| crystal | method | interface energy [J/m²] |
|---|---|---|
| TiC on AlGaAs2(110) | ML-r2SCAN meta-GGA | 0.77 |
| erbium dihydride/AlGaN2(0001) | ML-r2SCAN meta-GGA | 0.73 |
| tin/H-terminated diamond(111) | ML-r2SCAN meta-GGA | -0.52 |
| TaSi2 on InAs(001) | ML-r2SCAN meta-GGA | 1.57 |
| titanium monosilicide/beryllium telluride (001) | ML-r2SCAN meta-GGA | 1.07 |
| BeCo/CdZnTe2(001) | ML-r2SCAN meta-GGA | 1.15 |
| europium/InAlP2(001) | ML-r2SCAN meta-GGA | -2.60 |
| ScPd/AlGaAs2(110) | ML-r2SCAN meta-GGA | 0.10 |
| Zr3Si2/germanium(111) | ML-r2SCAN meta-GGA | 0.43 |
| YIr2/Ga2AsSb(001) | ML-r2SCAN meta-GGA | 0.39 |
| titanium disilicide/gallium nitride (10-10) | ML-r2SCAN meta-GGA | 1.19 |
| TiZn3/aluminum antimonide (110) | ML-r2SCAN meta-GGA | 0.77 |
| lanthanum dicarbide/germanium(111) | ML-r2SCAN meta-GGA | -0.25 |
| LaSi on In2AsP(001) | ML-r2SCAN meta-GGA | -0.86 |
| ErSi on SiGe(110) | ML-r2SCAN meta-GGA | 0.82 |
| yttrium diboride/CdZnTe2(110) | ML-r2SCAN meta-GGA | 0.50 |
| ScNi5/silicon(001), with In segregated at the interface | ML-r2SCAN meta-GGA | -0.54 |
| YIr2 on CdTe(001) | ML-r2SCAN meta-GGA | 0.46 |
| HfRh3/AlGaN2(10-10) | ML-r2SCAN meta-GGA | 1.56 |
| La2Sn5 on 3C-SiC(110) | ML-r2SCAN meta-GGA | 2.00 |
| ZrCr2 on 3C-SiC(110) | ML-r2SCAN meta-GGA | 1.53 |
| vanadium disilicide/β-Ga2O3(100) | ML-r2SCAN meta-GGA | 0.93 |
| PdCu/SiGe(001) | ML-r2SCAN meta-GGA | -0.87 |
| tantalum disilicide/diamond(001) | ML-r2SCAN meta-GGA | 4.44 |
| Pd2Ge/gallium arsenide (110) | ML-r2SCAN meta-GGA | 0.92 |
| trinickel boride/silicon(111) | ML-r2SCAN meta-GGA | -0.10 |
| Nb3Pb/4H-SiC(000-1) | ML-r2SCAN meta-GGA | 1.36 |
| ZrSi2 on BAs(110) | ML-r2SCAN meta-GGA | 0.78 |
| europium disilicide/silicon(001) | ML-r2SCAN meta-GGA | 1.17 |
| dicobalt phosphide/4H-SiC(000-1) | ML-r2SCAN meta-GGA | 1.52 |
| cobalt/diamond(001) | ML-r2SCAN meta-GGA | 4.39 |
| TiPdGe/silicon(111), with As segregated at the interface | ML-r2SCAN meta-GGA | 0.45 |